# Surrogate-model predictions (not simulated directly)

AlGaAs2(112) (P-4m2) [zincblende (110)] covered by Nb3Te4(10-10) (P6_3/m) / ML-r2SCAN+rVV10 (remark: this method failed a lab check) / interfacial work of separation 0.90 J m-2
Re (P63/mmc), dilute Ru solute / ML-r2SCAN meta-GGA / solution energy E_sol (elemental solute reference) -0.37 eV
silver(111)/1L tin diselenide junction / ML-r2SCAN+rVV10 with HSE06 band edges (remark: this method failed a lab check) / n-SBH 0.00 eV
Au9LaPtY4 (I4mm, no. 107) / ML-r2SCAN meta-GGA / bulk resistivity at room temperature 20.0 micro-ohm cm
orthorhombic dicalcium stannide, lithium dopant on a calcium site / ML-r2SCAN with HSE06 band edges (remark: further charges may be stable) / (0/-) charge transition level above the VBM 0.00 eV
BaGe7Te8 (R3m, no. 160), tellurium-on-barium antisite, under the most favorable growth conditions for the defect / ML-r2SCAN+rVV10 with HSE06 band edges (remark: further charges may be stable) / formation energy for E_F in the middle of the band gap 0.83 eV
ErNO4 (Aem2, no. 39), chlorine dopant on an oxygen site, under the most favorable growth conditions for the defect / ML-r2SCAN with HSE06 band edges (remark: further charges may be stable) / formation energy for E_F in the middle of the band gap 2.78 eV
Bi8O27Y10 (P1, no. 1) / ML-DD-RSH-CAM with spin-orbit coupling / estimated energy band gap 3.61 eV
amorphous As53Sc24Al23 oxide / an ML model of a learned potential / ρ_mass 3.55 g/cm3
Ba5Sb4 (Cmce, no. 64), hydrogen interstitial defect / ML-r2SCAN+rVV10 with HSE06 band edges (remark: further charges may be stable) / (0/-) charge transition level above the VBM 0.30 eV
a-ZrO2/AlCr interface / ML-r2SCAN meta-GGA (remark: a learned potential made the glass) / rigid work of separation 2.15 J m-2
Ge3PbS4 (P2_1/m, no. 11) / ML-HSE06 hybrid DFT / estimated energy band gap 1.61 eV